Predictions of a model fitted to DFT for materials that may not exist.

| crystal | theory | remark | electron barrier [eV] |
|---|---|---|---|
| hexagonal Mg(10-11)/wurtzite-stannite Cu2MgSiSe4(110) interface | ML-r2SCAN+rVV10 with HSE06 band edges | this method failed a lab check | 0.71 |